Calculated results with some random noise added

When a vacancy of O next to interstitial H in wurtzite ZnO is calculated with approximate HSE06 (remark: the atom fills the vacancy), the position of the +3/+1 level above the VBM is 0.47 eV.
When substitutional Al on the Si site immediately neighbouring Al on the Si sublattice in zircon (ZrSiO4) is calculated with approximate HSE06 (remark: Al_Si–Al_Si(+2) can rearrange into a lower defect; the host may rearrange around Al_Si–Al_Si(+2); the host may rearrange around Al_Si–Al_Si(+1)), the ε(+2/+1) referenced to the valence band edge is 0.19 eV.